Surrogate-model predictions

When cubic SrPd2 (111)/rhombohedral PdCoO2 (0001) is calculated with surrogate r²SCAN+rVV10, the work of separation is 3.3 J m-2.
When β-Mo2N (001)/cubic RuAl (111) is calculated with surrogate r²SCAN+rVV10, the work of separation is 4.03 J m-2.